Surrogate-model predictions

Crystal; Symmetry; Case; Functional; Remark; Result
α-Al2O3; R-3c; complex of a Ni atom at an interstitial site and an extra, interstitial O atom; ML-estimated HSE06; shallow levels aren't counted; position of the -1/-2 level above the VBM 5.4 eV
polar orthorhombic HfO2; -; Zr at a site normally held by Hf directly beside a single Fe interstitial; surrogate HSE06; shallow levels aren't counted; +1/0 level relative to the VBM 3.6 eV